Within ML-DFT (r2SCAN), ZrTi₂Nb₄In(111) surface (No. 99) is found to have a surface energy σ of 1.98 J/m^2.